ML-r2SCAN predicts that the ScIr–In2AsP(001) interface has an interface energy of 0.29 J/m².
ML-r2SCAN predicts that the TiCu2Al–diamond(001) interface has an interface energy of 3.50 J/m².
ML-r2SCAN gives the Zr2Ni–AlAs(110) interface an interface energy of 0.04 J/m².
ML-r2SCAN gives Y on ZnO(10-10) an interface energy of -7.10 J/m².
ML-r2SCAN gives TiGe2 on 6H-SiC(000-1) an interface energy of 1.64 J/m².
ML-r2SCAN predicts that the CuSe2–BAs(001) interface has an interface energy of 0.21 J/m².
ML-r2SCAN predicts that the MoB–Ga2AsSb(001) interface has an interface energy of 1.72 J/m².
ML-r2SCAN gives TaC on AlSb(110) an interface energy of 1.48 J/m².
ML-r2SCAN predicts that the YZn–In2AsP(110) interface has an interface energy of -1.51 J/m².
ML-r2SCAN predicts that the ScIr–InGaP2(110) interface has an interface energy of 0.32 J/m².
ML-r2SCAN predicts that Ga on F-terminated diamond(001) has an interface energy of -3.36 J/m².
ML-r2SCAN gives the HfGe2–6H-SiC(0001) interface an interface energy of 1.50 J/m².
ML-r2SCAN predicts that the Sc2Pt–Si(110) interface, with segregated Ga has an interface energy of 0.09 J/m².
ML-r2SCAN predicts that the HfGa3–ZnTe(001) interface has an interface energy of 0.83 J/m².
ML-r2SCAN predicts that the PdH–Ge(110) interface has an interface energy of -0.33 J/m².
ML-r2SCAN predicts that the Mo3Ga–CdSe(10-10) interface has an interface energy of 1.45 J/m².